Values estimated by a neural network for real and hypothetical materials

With ML-r²SCAN, we obtain for orthorhombic Mo<sub>2</sub>GaSrK<sub>4</sub>S<sub>11</sub> in Pnma, orthorhombic a shear modulus G of 9 GPa. With ML-r2SCAN+U, we obtain for BaInVF6 in P3m1 a m<sub>h</sub>* of 5 m0.